Output of a DFT surrogate (not calculations)

[ML-r²SCAN] CsH3Se2O8 (space group #4): predicted electronic band gap = 4.65 eV
[ML-r²SCAN] a-B0.53La0.42Si0.05O0.93N0.4 (remark: a learned potential made the glass): static relative permittivity ε_r = 15.1
[ML-r²SCAN, quasi-harmonic to first order] La3Pt4As4 (space group #71): mean linear thermal expansion coefficient at room temperature from r2SCAN = 12.2 ppm/K
[ML-r²SCAN with HSE06 band edges] PdSb contact to β-Ga2O3(001) (remark: this method failed a lab check): n-type Schottky barrier height = 1.20 eV
[ML-r²SCAN+rVV10] Pb2VO2(SO3)2Cl (space group P21): shear modulus = 27.8 GPa
[ML-r²SCAN] NaNO3 (nitrate of soda) (space group #63), (110) surface plane: ionization potential (IP) = 6.50 eV
[ML-HSE06 with spin–orbit coupling] In0.5Al0.3125Ga0.1875P/GaAs0.8125Sb0.1875 on GaAs(110) (remark: this method failed a lab check): barrier height for holes going from In0.5Al0.3125Ga0.1875P to GaAs0.8125Sb0.1875 = -0.96 eV
[ML-r²SCAN] KTiF6·2H2O (space group #14): effective hole mass = 40 mₑ
[ML-r²SCAN] MnSnS (space group #198), at 300 kelvin: monoisotopic lattice thermal conductivity = 2.54 W/(m·K)
[ML-r²SCAN with HSE06 band edges] ZrIr3 contact to AlGaAs2(001) (remark: this method failed a lab check): n-type Schottky barrier height = 0.80 eV
[an ML model of a dielectric-dependent hybrid with spin–orbit coupling] β-Al0.75In0.25GaO3/β-Al1.5In0.5O3 on β-Al0.5Ga1.5O3(001) (remark: this method failed a lab check): barrier height for electrons going from β-Al0.75In0.25GaO3 to β-Al1.5In0.5O3 = 0.35 eV
[ML-r²SCAN] SrCuZn6 (space group #123): plasma energy = 6.32 eV
[ML-r²SCAN] amorphous As96Y4 oxynitride with 35% N (remark: a learned potential made the glass): formation energy = -1.29 eV per atom
[ML-G0W0 with spin-orbit coupling] Sm2MgS4 (space group #1) (remark: 4f levels left out): predicted electronic band gap = 2.84 eV
[ML-r²SCAN] Ga3Al8AsP12 (space group #1): clamped-ion permittivity ε_∞ computed with the r2SCAN functional = 9.0
[ML-r²SCAN] amorphous SiO2/HfO2 interface modified by an oxide layer of 75 at.% Tc and 25 at.% Na on a cation basis (remark: a learned potential made the glass; this method failed a lab check; the HfO2 is largely crystalline): V_th shift = -0.720 V